crystal  symmetry  method  reflectance (λ = 550 nm) [%]
cubic MgRh2Si  No. 225  ML-r2SCAN  45
tetragonal UNbGe5W2C  No. 129  ML-r2SCAN  52
Li2LaYGe2  P3m1  ML-r2SCAN  46
tetragonal ZnAl2Y2  No. 127  ML-r2SCAN  56
Zr5Al  C2/m  ML-r2SCAN  58
orthorhombic Y2Pt5Ga4  No. 69  ML-r2SCAN  50
Nb4Ga2C  Pbam  ML-r2SCAN  52
monoclinic NiIrSb6  No. 12  ML-r2SCAN+rVV10  55
monoclinic Ca2Cu2Zn3  No. 12  ML-r2SCAN  65
orthorhombic AcRhSi3  No. 63  ML-r2SCAN  49
ZrMoGe  P4/nmm  ML-r2SCAN  54
orthorhombic HfPdAu2  No. 59  ML-r2SCAN  45
MnCo3MoPd4  Cmmm  ML-r2SCAN  64
monoclinic Ti9VZn7Bi7Pt7  No. 15  ML-r2SCAN  53
LaMn2SiC  P1  ML-r2SCAN  47
hexagonal BaPd2Nb3  No. 191  ML-r2SCAN  56